Estimated by a model fitted to DFT

crystal  space group  system  functional  remark  ε(-1/-3) referenced to the valence band edge [eV]
HfO2  Pca21  Mg_Hf substitution next to a F interstitial  ML-estimated HSE06  shallow levels aren't counted  1.87